crystal	symmetry	system	theory	result
francium technetium fluoride Fr₂TcF₆	P3̄m1, trigonal	300 K	ML-r2SCAN+U	heat-capacity-weighted anharmonic phonon linewidth as a percentage of frequency 5.64
Ca₃HNaP₂	Immm, orthorhombic	-	ML-r2SCAN+rVV10	hole density-of-states effective mass 1.69 m₀